Values estimated by a neural network for possibly hypothetical materials.

* Cs2PbCeSe4 (P2/m), v_{Cs}⁰, Cs-rich: ML-r2SCAN+rVV10 defect formation enthalpy ΔHf 3.3 eV
* Pd2Au13 (P-1), v_{Pd}⁰, Pd-rich: ML-r²SCAN defect formation enthalpy ΔHf 0.7 eV
* BaAl2Si2 (Cmcm), v_{Al}⁰, Al-rich: ML-r²SCAN defect formation enthalpy ΔHf 1.7 eV
* Th2CuAg3 (P6/mmm), v_{Cu}⁰, Cu-rich: ML-r²SCAN defect formation enthalpy ΔHf 1.0 eV